Surrogate-model predictions

α-Al$_{2}$O$_{3}$ (R-3c, No. 167), $\mathrm{C_{i}}$-$\mathrm{Ca_{Al}}$ associate by estimated HSE06 => binding energy (positive if they attract) (Ca_Al(-1) + C_i(0) → Ca_Al–C_i(-1)) 0.53 eV
InGaZnO4 (P2/m), F on O's site next to interstitial Na, an ordered alloy by ML-HSE06 => binding energy (positive if they attract) (F_O(+1) + Na_i(+1) → F_O–Na_i(+2)) -0.29 eV
diamond-cubic Ge (Fd-3m), N on Ge's site next to interstitial Li by surrogate HSE06 => binding energy (positive if they attract) (N_Ge(-1) + Li_i(+1) → N_Ge–Li_i(0)) 0.98 eV
monoclinic HfO2 (P21/c), Lu on Hf's site next to Mg on Hf's site by ML-HSE06 => binding energy (positive if they attract) (Lu_Hf(-1) + Mg_Hf(+1) → Lu_Hf–Mg_Hf(0)) 0.74 eV
wurtzite AlN (P63mc), B on Al's site next to Mn on Al's site by surrogate HSE06 => binding energy (positive if they attract) (B_Al(0) + Mn_Al(0) → B_Al–Mn_Al(0)) 0.26 eV
indium phosphide InP, $\mathrm{Y_{In}}$-$\mathrm{Te_{P}}$ associate by ML-estimated HSE06 => binding energy (positive if they attract) (Te_P(+1) + Y_In(0) → Te_P–Y_In(+1)) 0.02 eV
bixbyite Y$_{2}$O$_{3}$, $\mathrm{Y_{i}}$-$\mathrm{Ta_{Y}}$ associate by ML-estimated HSE06 => binding energy (positive if they attract) (Fermi level at mid-gap) -1.23 eV
2H-MoS$_{2}$ (P6$_{3}$/mmc, No. 194), $\mathrm{Ni_{i}}$-$\mathrm{Va_{Mo}}$ associate by estimated HSE06 => binding energy (positive if they attract) (v_Mo(-2) + Ni_i(0) → v_Mo–Ni_i(-2)) 1.9 eV
hexagonal La$_{2}$O$_{3}$ (P-3m1, No. 164), $\mathrm{Ti_{La}}$-$\mathrm{Mg_{La}}$ associate by estimated HSE06 => binding energy (positive if they attract) (Mg_La(+1) + Ti_La(+1) → Mg_La–Ti_La(+2)) 0.44 eV
bixbyite In$_{2}$O$_{3}$, $\mathrm{Zn_{In}}$-$\mathrm{Se_{O}}$ associate by estimated HSE06 => binding energy (positive if they attract) (Se_O(+4) + Zn_In(+1) → Se_O–Zn_In(+5)) 3.64 eV
monoclinic ZrO2 (P21/c), Cu on Zr's site next to Nb on Zr's site by ML-HSE06 => binding energy (positive if they attract) (Cu_Zr(-3) + Nb_Zr(+1) → Cu_Zr–Nb_Zr(-2)) 0.91 eV
wurtzite GaN (P63mc), Sb on Ga's site next to interstitial K by estimated HSE06 => binding energy (positive if they attract) (Sb_Ga(+2) + K_i(+1) + 2 e⁻ → Sb_Ga–K_i(+1)) -0.23 eV
gallium arsenide GaAs, $\mathrm{Cd_{Ga}}$-$\mathrm{Ca_{Ga}}$ associate by ML-HSE06 => binding energy (positive if they attract) (Ca_Ga(-1) + Cd_Ga(-1) + h⁺ → Ca_Ga–Cd_Ga(-1)) -0.04 eV
cubic CaF$_{2}$, $\mathrm{K_{i}}$-$\mathrm{Li_{Ca}}$ associate by ML-estimated HSE06 => binding energy (positive if they attract) (Li_Ca(0) + K_i(+1) → Li_Ca–K_i(+1)) 0.74 eV
zinc blende SiGe (F-43m, No. 216), $\mathrm{Ni_{i}}$-$\mathrm{Be_{i}}$ associate, ordered alloy by estimated HSE06 => binding energy (positive if they attract) (between neutral defects) 0.41 eV
Si, $\mathrm{Na_{i}}$-$\mathrm{Cl_{i}}$ associate by ML-estimated HSE06 => binding energy (positive if they attract) (Cl_i(+1) + Na_i(+1) → Cl_i–Na_i(+2)) -0.06 eV